Surrogate-model predictions

Formula, Functional, Remark, Work of separation [J/m²]
nickel monoaluminide (110) in contact with α-cristobalite-type silica(101), ML-r²SCAN+rVV10, this method failed a lab check: a work of adhesion's change between two substrates, 0.24
hafnium disilicide (021) with a PdHg(110) overlayer, ML-r²SCAN+rVV10, -, 2.14
Cu₂CdSiTe₄(001) with a Ni₃Sn₄(001) overlayer, ML-r²SCAN+rVV10, this method failed a lab check: work of separation, 0.93
LaGa₂(0001) with a TaNi₃(001) overlayer, ML-r²SCAN+rVV10, -, 3.54
Fm-3m PtSn2(110) on Pnma Sb2S3(100), ML-r²SCAN+rVV10, this method failed a lab check: work of separation, 0.38
C2/m Pt3Si(10-1) on Pm-3m BaMoO3(110), ML-r²SCAN+rVV10, -, 1.65
Fm-3m CoSi2(110) on P4/mmm MnIr(110), ML-r²SCAN+rVV10, -, 4.43
calcium hydride chloride (001) with a tantalum hemicarbide (0001) overlayer, ML-r²SCAN+rVV10, this method failed a lab check: work of separation, 0.41
MgAg(110) with a ruthenium aluminide (110) overlayer, ML-r²SCAN+rVV10, -, 2.94
palladium tetrafluoride (010) with a neodymium orthoborate (011) overlayer, ML-r²SCAN+rVV10, -, 2.11
P4/mbm Mo3B2(110) on P63/mmc WS2(0001), ML-r²SCAN+rVV10, this method failed a lab check: work of separation, 1.4
Pm-3m BaMoO3(110) on Fm-3m CsF(100), ML-r²SCAN+rVV10, this method failed a lab check: work of separation, 0.39